Machine-learning estimates, not calculations

With ML-HSE06, we obtain for the 1NN complex of an interstitial Cu atom with the As-on-Hf substitution in m-HfO2 a charge-conserving binding energy for As_Hf(-1) + Cu_i(+1) → As_Hf–Cu_i(0) of 1.05 eV.